Surrogate-model predictions

We ran ML-r²SCAN+rVV10 on hexagonal Co (10-10) on top of Pt3Ge2 (001) and found that its work of separation is 2.77 J/m².
When CoPt (001) on top of Sr4P2O (001) is calculated with ML-r²SCAN+rVV10 (remark: this method failed a lab check: work of separation), the work of separation is 1.95 J/m².
We ran ML-r²SCAN+rVV10 on P63/mmc Ta2AlC(0001) on Fddd RuGa2(001) (remark: this method failed a lab check: work of separation) and found that its work of separation is 4.72 J/m².
We ran ML-r²SCAN+rVV10 on Pnma LaInO3(100) on Fm-3m NaCl(100) and found that its work of separation is 0.53 J/m².